Estimates, from a fitted model

Columns: ML-estimated bulk modulus K [GPa]; ML-estimated elastic modulus E [GPa]; ML-estimated characteristic Debye temperature [K]; ML-estimated room-temperature thermal conductivity [W/(m K)]; ML-estimated formation enthalpy [eV/atom]
Ni2Sb2Ce: 90 116 252 11.4 -0.72
AgRuS4: 80 91 299 2.77 -0.36
SeCMn: 46 61 253 6.9 -0.04
HfAlAs<sub>3</sub>Mo<sub>2</sub>O<sub>17</sub>: 47 83 370 2.47 -2.1
In<sub>3</sub>Sn<sub>4</sub>Rh<sub>2</sub> intermetallic: 90 109 246 11.4 -0.37
TiGa<sub>2</sub> intermetallic: 110 177 434 27.4 -0.44
hafnium phosphide (Hf<sub>13</sub>P<sub>4</sub>) [Pbam]: 140 192 249 3.87 -0.9
sodium cesium silicide (Na<sub>19.2</sub>Cs<sub>4.8</sub>Si<sub>136</sub>): 80 115 478 13.4 -0.05
HoAl4: 79 104 376 29.1 -0.34
ytterbium zirconium oxide (Yb<sub>2</sub>Zr<sub>2</sub>O<sub>7</sub>): 180 243 506 2.51 -3.8
Ta0.97Nb0.03H8IN4: 18 25.9 230 1.62 -0.42
Ca0.77La0.23B6 [Pm-3m]: 160 259 861 18.2 -0.44
B<sub>6</sub>Os<sub>23</sub> [Fm-3m]: 400 447 391 22.8 -0.05
P<sub>3</sub>Te<sub>4</sub>: 23 35.5 168 1.59 0.03
CeF7Pt2: 56 50.0 214 1.90 -2.4
Ca<sub>2</sub>FeO<sub>6</sub>P: 150 175 585 4.41 -2.8
As2CrO7Sr: 63 83 376 2.63 -2.1
SnGeO<sub>4</sub>: 220 291 614 36.9 -2.0
GaClO: 32 53 280 6.4 -1.9
PI<sub>3</sub>Br<sub>8</sub>: 9 11.5 103 0.63 -0.24
Ca<sub>0.9988</sub>Mg<sub>0.0012</sub>CO<sub>3</sub>: 70 86 504 2.28 -2.5
Eu2CdSb2: 41 60 190 0.96 -1.0
Zn<sub>0.08</sub>In<sub>2.92</sub>Ru intermetallic: 80 123 264 3.01 -0.19
La<sub>2.09</sub>Y<sub>10.91</sub> intermetallic: 38 54 211 10.4 -0.06
zirconium scandium fluoride (Zr<sub>0.05</sub>Sc<sub>0.95</sub>F<sub>3.3</sub>): 64 109 466 7.7 -4.2
CoSc2O4: 180 195 596 6.8 -3.2
MnSO: 78 91 380 3.35 -1.3
Ag3H2Br5: 20 16.5 126 0.392 -0.44
thallium tin bromide (TlSn<sub>2</sub>Br<sub>5</sub>): 18 22.1 128 0.414 -0.9
MoTaV: 230 185 326 47.7 -0.11
Zr3ZnO: 140 187 352 13.8 -1.4
molybdenum monocarbide (MoC) [P-6m2]: 360 567 784 143 -0.21